Machine-learning estimates, not calculations

With ML-predicted DFT (r2SCAN), we obtain for Ar migration by the interstitial mechanism in Y2O3 (space group Ia-3) (bixbyite, charge 0) a migration barrier of 1.38 eV.